ML estimates for possibly hypothetical materials (not calculations).

| Crystal | Space group | Functional | Energy of the lowest plasmon mode [eV] |
|---|---|---|---|
| Sc$_{6}$Cu$_{19}$Ru$_{3}$Pt$_{2}$ | P4/mmm | ML-r²SCAN | 11.7 |
| Co$_{3}$Ru | Immm | ML-r²SCAN | 13.3 |
| Sr$_{3}$MgV$_{3}$ | Imm2 | ML-r²SCAN | 9.4 |
| YNiAgP$_{2}$ | P4/nmm | ML-r²SCAN | 17.2 |
| AgPtSn2 | P6/mmm | ML-r²SCAN | 13.2 |
| BaSr$_{19}$Ca$_{6}$Ga$_{3}$Rh$_{6}$ | Amm2 | ML-r²SCAN | 7.3 |
| LaZn$_{11}$ | I4$_{1}$/amd | ML-r²SCAN | 12.3 |
| Ca$_{4}$NTe$_{2}$ | I4/mmm | ML-r2SCAN+rVV10 | 3.0 |
| Ca$_{7}$NbTl$_{14}$Bi$_{16}$ | Cmcm | ML-r2SCAN+rVV10 | 11.5 |
| ordered Zr$_{2}$In$_{2.5}$Al$_{0.5}$ | P-31m | ML-r²SCAN | 13.9 |
| Na$_{6}$Mn$_{2}$V$_{2}$NiGe | P-6 | ML-r²SCAN | 9.6 |
| Y$_{5}$Ga$_{4}$Ge$_{2}$Pd$_{4}$ | Immm | ML-r²SCAN | 14.1 |
| Ag6Zn2Si | Imm2 | ML-r²SCAN | 9.3 |
| YCuSn3 | I4mm | ML-r²SCAN | 13.5 |
| MnCu$_{3}$Al$_{4}$ | R-3m | ML-r²SCAN | 16.9 |
| Mg$_{4}$Cu$_{3}$Ga | P4/mmm | ML-r²SCAN | 12.3 |
| PtRhSe4 | C2/m | ML-r2SCAN+rVV10 | 21.2 |
| Al$_{2}$In$_{2}$S | R-3m | ML-r²SCAN | 13.5 |
| BaYGa$_{18}$Co$_{2}$Pd$_{2}$ | C2/m | ML-r²SCAN | 13.8 |
| ordered CaGa$_{0.5}$Al$_{1.5}$ | Fmmm | ML-r²SCAN | 12.7 |
| La$_{3}$Zn$_{2}$Ge | P-3m1 | ML-r²SCAN | 12.2 |
| Zr$_{5}$Pb$_{3}$Bi | P6$_{3}$/mcm | ML-r²SCAN | 15.7 |
| Sr$_{5}$Rh$_{2}$Ga$_{5}$ | C2/m | ML-r²SCAN | 11.1 |
| Y$_{2}$Co$_{2}$SnGeC | Cm | ML-r²SCAN | 15.9 |